Surrogate-model predictions

surrogate r2SCAN+rVV10 gives LaZn(110) (Pm-3m) grown on TiSe2(0001) (P-3m1) a work of separation of 1.73 J m⁻². surrogate r2SCAN+rVV10 predicts that NbSi2(0001) (P6222) grown on TiAl(101) (P4/mmm) has a work of separation of 4.19 J m⁻². surrogate r2SCAN+rVV10 predicts that WSi2(001) (I4/mmm) grown on Si(111) (Fd-3m) (remark: this method failed a lab check: work of separation) has a work of separation of 2.94 J m⁻². surrogate r2SCAN+rVV10 predicts that YbHg(100) (Pm-3m) grown on TiAlN2(110) (P4/mmm) [rock salt (100)] has a work of separation of 1.23 J m⁻². surrogate r2SCAN+rVV10 predicts that HfO2(100) (Pca21) grown on CdP2(010) (Pna21) has a work of separation of 0.68 J m⁻². surrogate r2SCAN+rVV10 predicts that W(110) (Im-3m) grown on Sr2NBr(0001) (R-3m) (remark: this method failed a lab check: work of separation) has a work of separation of 0.51 J m⁻². surrogate r2SCAN+rVV10 predicts that Pt3Sn(111) on Al-ended Ti2AlN(0001) (211 MAX structure) (remark: this method has passed no lab check, and failed one on pairs that react) has a work of separation of 3.81 J m⁻². surrogate r2SCAN+rVV10 predicts that Re(10-11) (P63/mmc) grown on TaB2(10-11) (P6/mmm) has a work of separation of 4.43 J m⁻². surrogate r2SCAN+rVV10 gives R-3 La4Ti3O12(10-14) on I4/mmm BaO2(001) a work of separation of 0.74 J m⁻². surrogate r2SCAN+rVV10 predicts that P4/mmm CuAu(001) on P63/mcm Y5Si3(0001) has a work of separation of 3.47 J m⁻². surrogate r2SCAN+rVV10 gives CaMoO4(101) (I41/a) grown on AgAlS2(110) (I-42d) a work of separation of 0.49 J m⁻². surrogate r2SCAN+rVV10 predicts that Pm-3m LaPd3(110) on Pm-3m LaPb3(100) has a work of separation of 2.34 J m⁻². surrogate r2SCAN+rVV10 predicts that LaRh2(100) (Fd-3m) grown on Zr3O(10-11) (R-3c) has a work of separation of 4 J m⁻². surrogate r2SCAN+rVV10 predicts that a film of La(001) on TiN(001) (remark: this method has passed no lab check, and failed one on pairs that react) has a work of separation of 1.56 J m⁻². surrogate r2SCAN+rVV10 predicts that I4/mcm Hf2Si(001) on Fm-3m YSe(100) has a work of separation of 1.93 J m⁻². surrogate r2SCAN+rVV10 predicts that P-62m TaN(11-20) on I-4 Ni3P(100) has a work of separation of 2.35 J m⁻². surrogate r2SCAN+rVV10 gives Pnma PtSi(101) on P-62m CaAgP(10-10) (remark: this method failed a lab check: work of separation) a work of separation of 2.11 J m⁻². surrogate r2SCAN+rVV10 gives Hf3Si2(100) (P4/mbm) grown on ThNi2(10-11) (P6/mmm) a work of separation of 3.59 J m⁻². surrogate r2SCAN+rVV10 gives Immm Sr2PdO3(001) on Pnma LaBO3(100) a work of separation of 0.93 J m⁻². surrogate r2SCAN+rVV10 predicts that FeAs2(101) (Pnnm) grown on SrZrO3(010) (Pnma) has a work of separation of 1.13 J m⁻². surrogate r2SCAN+rVV10 gives a film of Re(0001) on IrSi(011) (remark: this method has passed no lab check, and failed one on pairs that react) a work of separation of 3.95 J m⁻². surrogate r2SCAN+rVV10 gives ScGe(001) (Cmcm) grown on ZrTe(10-10) (P-6m2) a work of separation of 0.88 J m⁻². surrogate r2SCAN+rVV10 predicts that Tl(0001) on TaB(111) (CrB structure) (remark: this method has passed no lab check, and failed one on pairs that react) has a work of separation of 1.69 J m⁻². surrogate r2SCAN+rVV10 gives LaS(100) (Fm-3m) grown on NbRh3(100) (Pm-3m) a work of separation of 2.7 J m⁻².